| Formula | Space group | System | Method | Remark | Result |
|---|---|---|---|---|---|
| Ba2La2Si4O13 | P-1 | neutral vacant O site, O-rich regime | ML-r2SCAN+U | - | formation enthalpy 5.67 eV |
| β-In0.25Ga1.75O3/β-Al1.25In0.5Ga0.25O3 on β-In0.25Ga1.75O3(−201) | - | - | an ML model of a dielectric-dependent hybrid + SOC | this method failed a lab check | CBO (β-Al1.25In0.5Ga0.25O3 relative to β-In0.25Ga1.75O3) 0.70 eV |